Machine-learning estimates, not calculations

compound & case & functional & remark & (1+/0) thermodynamic transition level above the valence band edge [eV] \\
\hline
AlN & N-Fe pair (N_i–Fe_i) & surrogate HSE06 & shallow levels aren't counted & 2.43 \\